(301)-oriented GaPd8 surface (I4/mmm) / an ML model of the study of adsorption in HSE06 (starting from r2SCAN's structures) / adsorption energy of N by HSE06 0.74 eV
PdTe3 (Pnnm) / ML-r2SCAN+rVV10 / shear modulus 18.9 GPa
V5Si3 (100) (I4/mcm) on NaCl (100) (Fm-3m), lattice match 2 / ML-r2SCAN+rVV10 (remark: this method failed a lab check) / work of separation 0.75 J/m²
AlGaAs2 (001)–YB12 interface / ML-DFT (r2SCAN) / interface energy 1.55 J/m²